Estimated by a model fitted to DFT

## tetragonal Ta5Si3(101) on orthorhombic CaNb2O6(100)
estimated r2SCAN+rVV10 results
remark: this method failed a lab check: work of separation
work of separation: 1.5 J/m²

## cubic ZnTe(110) on cubic NbFeSb(110)
estimated r2SCAN+rVV10 results
work of separation: 2 J/m²

## cubic HfIr3(111) on cubic HoTl(110)
estimated r2SCAN+rVV10 results
work of separation: 3.5 J/m²

## cubic PdSb2(111) on trigonal CaMg2Sb2(0001)
estimated r2SCAN+rVV10 results
remark: this method failed a lab check: work of separation
work of separation: 1.6 J/m²

## hexagonal Re(10-11) on tetragonal CuInS2(110)
estimated r2SCAN+rVV10 results
remark: this method failed a lab check: work of separation
work of separation: 3 J/m²

## C2/c Pd5B2(100) on C2/m CoGe(100)
estimated r2SCAN+rVV10 results
work of separation: 3 J/m²

## orthorhombic BiTaO4(010) on monoclinic AlGa3N4(010) [wurtzite (11-20)]
estimated r2SCAN+rVV10 results
work of separation: 1.3 J/m²

## tetragonal TiAl3(112) on hexagonal Mg(10-10)
estimated r2SCAN+rVV10 results
work of separation: 1.8 J/m²

## monoclinic Pd7Se2(001) on rhombohedral NaHoS2(10-14)
estimated r2SCAN+rVV10 results
remark: this method failed a lab check: work of separation
work of separation: 1.2 J/m²

## R-3c Ti2O3(01-12) on 4H SiC(11-20)
estimated r2SCAN+rVV10 results
remark: this method failed a lab check: work of separation
work of separation: 2.6 J/m²

## hexagonal LaCu2(10-11) on cubic Cu(111)
estimated r2SCAN+rVV10 results
work of separation: 2.6 J/m²

## cubic LaMg3(111) on cubic Pd(111)
estimated r2SCAN+rVV10 results
work of separation: 3.9 J/m²

## cubic AgCl(110) on orthorhombic DyCl3(010)
estimated r2SCAN+rVV10 results
work of separation: 0.4 J/m²

## Mg(0001) on top of B-ended NbB2(0001)
estimated r2SCAN+rVV10 results
remark: this method has passed no lab check, and failed one on pairs that react
work of separation: 3.1 J/m²

## Re(0001) on top of ZrSiO4(101)
estimated r2SCAN+rVV10 results
remark: this method failed a lab check: a work of adhesion's change between two substrates
work of separation: 1.3 J/m²

## Pm-3m LuPd(100) on Pmmn Cu3Ge(001)
estimated r2SCAN+rVV10 results
work of separation: 3.1 J/m²

## tetragonal Ti2N(111) on trigonal Sc2C(0001)
estimated r2SCAN+rVV10 results
work of separation: 3 J/m²

## cubic CoSi2(111) on cubic Rb2Se(111)
estimated r2SCAN+rVV10 results
remark: this method failed a lab check: work of separation
work of separation: 0.5 J/m²

## tetragonal Ta5Ge3(110) on cubic Cs2ZrCl6(110)
estimated r2SCAN+rVV10 results
remark: this method failed a lab check: work of separation
work of separation: 0.6 J/m²

## tetragonal Hf2Si(101) on tetragonal Ga2Te5(100)
estimated r2SCAN+rVV10 results
remark: this method failed a lab check: work of separation
work of separation: 2.2 J/m²

## cubic Au(111) on cubic YbHg(110)
estimated r2SCAN+rVV10 results
work of separation: 2.6 J/m²

## orthorhombic PdGe(111) on tetragonal ZrO2(101)
estimated r2SCAN+rVV10 results
remark: this method failed a lab check: work of separation
work of separation: 1 J/m²

## tetragonal CuAu(001) on tetragonal Ni2B(101)
estimated r2SCAN+rVV10 results
work of separation: 4 J/m²

## cubic MgAu(111) on trigonal Co2AlSi2(0001)
estimated r2SCAN+rVV10 results
work of separation: 2.2 J/m²

## tetragonal MoSi2(101) on hexagonal Sm(0001)
estimated r2SCAN+rVV10 results
work of separation: 3.5 J/m²

## Ta(110) on top of SnO2-ended BaSnO3(001)
estimated r2SCAN+rVV10 results
remark: this method failed a lab check: a work of adhesion's change between two substrates
work of separation: 3.4 J/m²

## cubic BP(110) on trigonal HfS2(0001)
estimated r2SCAN+rVV10 results
work of separation: 0.3 J/m²

## trigonal CdAs2O6(10-12) on orthorhombic InBr(110)
estimated r2SCAN+rVV10 results
work of separation: 0.7 J/m²

## tetragonal Pt3Ge(211) on cubic TiRu(100)
estimated r2SCAN+rVV10 results
work of separation: 5.2 J/m²

## cubic La2O3(110) on cubic Cu3VSe4(110)
estimated r2SCAN+rVV10 results
work of separation: 1 J/m²

## cubic TiRu(111) on rhombohedral PrAlO3(01-12)
estimated r2SCAN+rVV10 results
remark: this method failed a lab check: work of separation
work of separation: 2.1 J/m²

## Au(111) on top of Ta2B(101)
estimated r2SCAN+rVV10 results
remark: this method has passed no lab check, and failed one on pairs that react
work of separation: 3.5 J/m²